Calculated results with some random noise added

compound & space group & system & functional & remark & binding energy with pair and constituents neutral [eV] \\
\hline
monoclinic HfO2 & P21/c & Lu at a site normally held by Hf immediately neighbouring one Mg atom in place of a host Hf atom & approximate HSE06 & the host may rearrange around Lu_Hf–Mg_Hf(0) & 0.81 \\